Compound	Symmetry	System	Method	E_vac − E_VBM [eV]
ZrFeO₃	Pnma, orthorhombic	(100) slab, from the bulk band edges	ML-DFT-HSE06	5.3